These notes report only estimates from a machine-learned model of what the named methods would give, not calculations or measurements. Some random noise has been added.

Using ML-HSE06, we find that the pairing energy (positive if bound) for neutral pair from neutral constituents for substitutional Mg paired with interstitial Pt in Si is 2.95 eV.
The binding energy (positive if they attract) (between neutral defects) obtained with ML-HSE06 for a complex of iron at the germanium position and lithium at an interstitial site in zinc blende SiGe (F-43m, an ordered alloy) is 1.7 eV.
Turning to Br on Ge's site next to interstitial Zn in diamond-cubic Ge (Fd-3m), the ML-HSE06 association energy for neutral pair from neutral constituents (positive = bound) amounts to 2.3 eV.
The predicted total binding energy (neutral cluster relative to all its separate neutral parts, positive if bound) for a vacant site bordered by one As and one Mg in substitutional positions in Si, using ML-HSE06, is 4.1 eV.
For reference, the ML-HSE06 binding energy (positive if they attract) (between neutral defects) for Al on Si's site next to C on Si's site in diamond cubic Si (Fd-3m) is about 0.8 eV.
What does ML-HSE06 give for the total binding energy (neutral cluster relative to all its separate neutral parts, positive if bound) of a vacant site bordered by two Ga and one N in substitutional positions in diamond cubic Si (Fd-3m)? 4.7 eV.
What does ML-HSE06 give for the binding energy (positive if they attract) (between neutral defects) of P on Ge's site next to interstitial Cl in diamond-cubic Ge (Fd-3m)? 0.3 eV.
For a cluster of four Mg substituted next to a vacancy in diamond-cubic Ge (Fd3̄m) with interstitial vanadium attached, the ML-HSE06 incremental binding energy (separate cluster and interstitial minus the combined complex, all neutral) is about 2.2 eV.
As for interstitial copper trapped by a vacant site bordered by one In in substitutional positions in α-Ge, the interstitial trapping energy (energy before capture minus energy after, neutral charge states throughout) with ML-HSE06 comes out at 3.04 eV.
The ML-HSE06 complex binding energy for neutral defects (positive means attraction) for the tantalum–strontium complex (Taᵢ–Sr_Ge) in diamond-cubic Ge is about 2.4 eV.
Based on ML-HSE06, the binding energy (positive if they attract) (between neutral defects) for the (In(Ge)–Pt(i)) defect complex in α-Ge is estimated at 0.9 eV.
Method: ML-HSE06; property: trapping energy (energy released when the neutral cluster binds one more neutral interstitial); structure: a vacancy decorated with two As on adjacent substitutional sites in diamond cubic elemental silicon with one titanium atom in an interstitial position attached; value: 2.4 eV.
With exchange and correlation described by ML-HSE06, the interstitial trapping energy for the vacancy-dopant cluster P4V in Si with one carbon atom in an interstitial position attached (remark: all defects neutral) is 0.9 eV.
Modelling the Zr_Ge-Mg_Ge complex in Ge with ML-HSE06, one finds that the binding energy (neutral pair from neutral constituents, positive means attraction) is 1.7 eV.
The binding energy (positive if they attract) (between neutral defects) obtained with ML-HSE06 for B on Ge's site next to B on Si's site in zinc-blende SiGe (F-43m, an ordered alloy) is -0.4 eV.
Applied to the (Zr_Ge + Ru_Ge) complex in Ge, ML-HSE06 gives the binding energy for neutral pair from neutral constituents (positive = bound) as 1.3 eV.
The table lists the ML-HSE06 interstitial trapping energy for the complex formed when ruthenium at an interstitial site joins the vacancy-centred MgV cluster in elemental silicon-I (remark: all defects neutral) as about 2.9 eV.
ML-HSE06 predicts the binding energy (neutral defects, isolated defects minus complex) for a hafnium–cobalt defect pair (Hf_Ge–Coᵢ) in α-Ge to be 1.3 eV.
